Estimated by a model fitted to DFT

ML-predicted r2SCAN+rVV10 gives P63/mmc Sr(10-10) on Fm-3m SrCl2(111) (remark: this method failed a lab check: work of separation) a work of interfacial separation of 0.2 J m-2.
ML-predicted r2SCAN+rVV10 gives the Y (0001)/corundum-type Ga2O3 (0001) interface (remark: this method failed a lab check: a work of adhesion's change between two substrates) a work of separation (WoS) of 3 J m-2.
ML-predicted r2SCAN+rVV10 predicts that Fm-3m GdSb(100) on Fm-3m Th(111) has a work of interfacial separation of 2.3 J m-2.
ML-predicted r2SCAN+rVV10 predicts that Fm-3m Ag(110) on F-43m LiAlGe(110) (remark: this method failed a lab check: work of separation) has a work of interfacial separation of 1.6 J m-2.
ML-predicted r2SCAN+rVV10 predicts that NbGe2 (10-11) (P6222) covered by Ta4N5 (100) (I4/m) has a work of interfacial separation of 2.2 J m-2.
ML-predicted r2SCAN+rVV10 predicts that Ti5Si4 (001) (P41212) covered by ThSe (100) (Fm-3m) has a work of interfacial separation of 2 J m-2.
ML-predicted r2SCAN+rVV10 predicts that CdS (111)A (F-43m) covered by RbDyS2 (0001) (R-3m) has a work of interfacial separation of 0.3 J m-2.
ML-predicted r2SCAN+rVV10 gives YSi2 (11-20) (P6/mmm) covered by PtTe2 (0001) (P-3m1) a work of interfacial separation of 0.8 J m-2.
ML-predicted r2SCAN+rVV10 predicts that TaIr3 (100) (Pm-3m) covered by Pt2Si (112) (I4/mmm) has a work of interfacial separation of 4.6 J m-2.
ML-predicted r2SCAN+rVV10 gives Pm-3m ScPt(110) on Pnma GdGaO3(110) (remark: this method failed a lab check: work of separation) a work of interfacial separation of 1.8 J m-2.
ML-predicted r2SCAN+rVV10 gives SnO (001) (P4/nmm) covered by CeO2 (111) (Fm-3m) a work of interfacial separation of 0.3 J m-2.
ML-predicted r2SCAN+rVV10 predicts that C2/m As2Te3(001) on Pnma SrCaGe(001) has a work of interfacial separation of 1.3 J m-2.
ML-predicted r2SCAN+rVV10 predicts that P63/mmc Ti(10-10) on Ccce AuSn4(001) has a work of interfacial separation of 3.2 J m-2.
ML-predicted r2SCAN+rVV10 predicts that SrCO3 (101) (Pnma) covered by Ag2BaS2 (0001) (P-3m1) has a work of interfacial separation of 0.5 J m-2.
ML-predicted r2SCAN+rVV10 predicts that the Al (111)/Ti5Si3 (10−10) interface (remark: this method has passed no lab check, and failed one on pairs that react) has a work of separation (WoS) of 2.8 J m-2.
ML-predicted r2SCAN+rVV10 predicts that CaAg (010) (Cmcm) covered by WB (001) (I41/amd) has a work of interfacial separation of 2.2 J m-2.